ML-HSE06 gives a vacancy on the germanium sublattice in O2Ge [Pnma] (remark: further charges may be stable) a (+1/0) level relative to the valence band maximum of 1.59 eV. ML-r2SCAN with HSE06 band edges gives Pr on c-BN(001) (remark: this method failed a lab check; 4f levels left out) a barrier height ΦBn of 3.52 eV.